Surrogate-model predictions

cubic indium oxide, iron substitutional on indium neighboring the copper interstitial; ML-HSE (remark: shallow levels aren't counted); (+1/0) thermodynamic transition level above the valence band edge: 2.07 eV
ordered Hf0.5Zr0.5O2 (Pc), iron substitutional on hafnium neighboring a magnesium substitutional on zirconium, ordered mixed crystal; surrogate HSE (remark: shallow levels aren't counted); (-1/-2) thermodynamic transition level above the valence band edge: 1.42 eV
hexagonal boron nitride, strontium substitutional on boron neighboring a strontium substitutional on boron; ML-HSE (remark: shallow levels aren't counted); (+1/0) thermodynamic transition level above the valence band edge: 1.7 eV
sinoite (disilicon dinitride oxide), aluminum substitutional on silicon neighboring a strontium substitutional on silicon; ML-HSE (remark: shallow levels aren't counted); (0/-1) thermodynamic transition level above the valence band edge: 1.39 eV
ferroelectric orthorhombic hafnium oxide, tungsten substitutional on hafnium neighboring a tungsten substitutional on hafnium; surrogate HSE (remark: shallow levels aren't counted); (+1/0) thermodynamic transition level above the valence band edge: 3.56 eV
rutile SnO2 (P42/mnm), Mg on Sn's site next to Te on O's site; estimated HSE (remark: shallow levels aren't counted); (+5/+4) thermodynamic transition level above the valence band edge: 0.48 eV
diamond cubic silicon (Fd-3m), gold at a substitutional site neighboring gold at a substitutional site; surrogate HSE (remark: shallow levels aren't counted); (0/-1) thermodynamic transition level above the valence band edge: 0.67 eV
rutile titanium dioxide, calcium substitutional on titanium neighboring an oxygen vacancy; surrogate HSE (remark: shallow levels aren't counted); (+2/0) thermodynamic transition level above the valence band edge: 0.54 eV